Estimates, from a fitted model

# ML-estimated shear modulus G [GPa]; ML-estimated Youngs modulus [GPa]
Pr4VGa7: 48.4 120
Cd2Si: 33.3 83
GdAsI3Br5: 6.0 15.4
Hf0.99Mo0.01O2: 107 274
Mg4PdO6: 85 218
EuMo2: 41.6 108
Gd2ZnSnP4: 35.3 87
BeBi2O4: 31.5 80
Zr0.6Ni0.4Si0.5As0.7Te0.8: 29.5 75
KTl2Cl7: 5.7 15.0
CsTeF5: 7.9 20.2
Mg2SbBr0.82F0.18: 19.5 49.0
LiYb2InO2: 47.2 114
Fm-3m Mg2Ge0.474Si0.316Sn0.2Sb0.01: 43.4 97
Y0.99Ca0.01CrO3: 107 260
NaCaHICl: 15.2 36.8
P63mc SrGaPO: 43.4 108
CrCuNi: 71 189
AlV6SiC4: 137 325
GaCu: 49.2 132
KTm4AuO8: 65 167
Ni0.85Ca0.15SiO3: 77 192
LaCo2Cu2F13: 27.7 70
Ta7C3: 139 347